Task: estimate the ML-r²SCAN result for Fr3KZn2Sn2 [Pm].
Answer: m_h* 1.19 m0